Machine-learning estimates.

Rb3B6H12Se4Br in No. 186 / ML-r²SCAN / high-frequency dielectric constant ε∞ 3.0
BaZnGaCl7 in No. 87 / ML-r²SCAN / high-frequency dielectric constant ε∞ (r2SCAN) 2.9